Estimated by a model fitted to DFT

Cmcm Hf3AlN(010) on P63mc ZnO(0001)A was studied in ML-predicted r2SCAN+rVV10 (remark: this method failed a lab check: work of separation), where its ideal work of separation equals 3.94 J m⁻².
Within ML-predicted r2SCAN+rVV10, a film of Ru5Si3(010) (Pbam) on SrCu2O2(100) (I41/amd) (remark: this method failed a lab check: work of separation) is found to have an ideal work of separation of 1.89 J m⁻².
Within ML-predicted r2SCAN+rVV10, the interface between Os(0001) and NbB(010) (remark: this method has passed no lab check, and failed one on pairs that react) is found to have an ideal work of separation of 5.34 J m⁻².
Within ML-predicted r2SCAN+rVV10, I41/a SrMoO4(112) on R-3m TlErS2(0001) is found to have an ideal work of separation of 0.26 J m⁻².
Within ML-predicted r2SCAN+rVV10, P-31c Ti3O(0001) on P6322 Ni3N(0001) is found to have an ideal work of separation of 6.24 J m⁻².
the interface between TiAl(101) and Zr-terminated SrZrO3(010) was studied in ML-predicted r2SCAN+rVV10 (remark: this method failed a lab check: a work of adhesion's change between two substrates), where its ideal work of separation equals 1.56 J m⁻².
P6222 NbSi2(0001) on Fm-3m PbSe(111) was studied in ML-predicted r2SCAN+rVV10 (remark: this method failed a lab check: work of separation), where its ideal work of separation equals 0.94 J m⁻².
Within ML-predicted r2SCAN+rVV10, Fdd2 Y3Ge5(010) on P4/mbm Nb3B2(110) is found to have an ideal work of separation of 2.94 J m⁻².